Estimated by a model fitted to DFT

{"formula": "Fm-3m Pd(111) on Fm-3m Ir(110)", "xc": "surrogate r²SCAN+rVV10", "work of separation [J/m²]": 4.41}
{"formula": "rhombohedral B13C2(01-12) grown on kesterite Cu2ZnSnS4(001)", "xc": "surrogate r²SCAN+rVV10", "remark": "this method failed a lab check: work of separation", "work of separation [J/m²]": 2.79}
{"formula": "enargite-type Cu3PSe4(010) grown on scheelite CaWO4(101)", "xc": "surrogate r²SCAN+rVV10", "work of separation [J/m²]": 0.45}
{"formula": "P4/mmm PdHg(101) on R-3m NaYS2(0001)", "xc": "surrogate r²SCAN+rVV10", "remark": "this method failed a lab check: work of separation", "work of separation [J/m²]": 0.44}
{"formula": "monoclinic BiVO4(110) grown on orthorhombic AlGaN2(110) [wurtzite (10-10)]", "xc": "surrogate r²SCAN+rVV10", "work of separation [J/m²]": 1.37}
{"formula": "P63/mmc Zr3Al3C5(0001) on Fm-3m CaF2(111)", "xc": "surrogate r²SCAN+rVV10", "remark": "this method failed a lab check: work of separation", "work of separation [J/m²]": 0.98}
{"formula": "bcc Cr(100) grown on hexagonal BaAgP(10-12)", "xc": "surrogate r²SCAN+rVV10", "remark": "this method failed a lab check: work of separation", "work of separation [J/m²]": 1.55}
{"formula": "Pm-3m ScAl3(110) on P21/c Pb2O3(10-1)", "xc": "surrogate r²SCAN+rVV10", "remark": "this method failed a lab check: work of separation", "work of separation [J/m²]": 4.36}